The following values are all machine-learning estimates of the named functional's results, rather than calculations or measurements. Some random noise has been added.

ML-hybrid DFT (HSE06) predicts the sequential binding energy (energy with which the preformed neutral cluster holds one further neutral interstitial) for one Pt atom in an interstitial position bound to the dopant-decorated vacancy B2V in diamond cubic Si (Fd-3m) to be about 4.8 eV.
Based on ML-hybrid DFT (HSE06), the complex binding energy for neutral pair from neutral constituents (positive means attraction) for the nitrogen-aluminum pair (N_O–Alᵢ) in m-HfO₂ is estimated at about 4.44 eV.
The ML-r2SCAN+rVV10 number for the relaxed separation energy per unit area of the Bi(0001)/ZrO<sub>2</sub>(-111) (baddeleyite type) boundary decorated with 5.3e14 Mg atoms per square centimetre (remark: this method failed a lab check: a work of adhesion's change between two substrates) is 0.79 J m-2.
ML-hybrid DFT (HSE06) predicts the pair binding energy (isolated defects minus complex) for neutral pair from neutral constituents for S_Si–Znᵢ in zincblende SiGe (ordered alloy phase) to be 1.9 eV.
The ML-r2SCAN+rVV10 relaxed separation work for Mo(110) on orthorhombic perovskite-type LaScO<sub>3</sub>(100) with 3.3 atoms/nm² of S trapped beneath the film (remark: this method failed a lab check: a work of adhesion's change between two substrates) is 1.21 J m-2.
According to ML-hybrid DFT (HSE06), the pair binding energy (neutral pair from neutral constituents, isolated defects minus complex) for interstitial Fe next to interstitial S in diamond cubic Si (Fd-3m) equals about 1.43 eV.
Note on Cr(110) bonded to rock salt-type LiCl(001) with 9.7 atoms/nm² of N in between (remark: not checked against measurements): relaxed work of separation (cost per unit area of detaching the film, with the impurity on the more favourable face) with ML-DFT (r2SCAN) is about 0.2 J m-2.
We consider one Ti atom in an interstitial position sitting between the Hf<sub>2</sub>Au film and the SiGe(110) surface (remark: an idealized interface), for which the ML-DFT (r2SCAN) dopant segregation energy (best interface site relative to the semiconductor interior, negative if the interface is preferred) is about -3.46 eV.
Method: ML-DFT (r2SCAN); property: segregation energy (negative when the best interface site is more stable than a site inside the semiconductor); structure: the Hf_i defect at the boundary between SiGe(001) and a film of Yb<sub>3</sub>Si<sub>5</sub> (remark: an idealized interface); value: -1.8 eV.
The value we adopt for the ML-hybrid DFT (HSE06) binding energy Eb for neutral pair from neutral constituents (energy released on pairing) of the H-Ag pair (H_{O}–Ag_{i}) in cuprite (cuprous oxide) is about 1.6 eV.
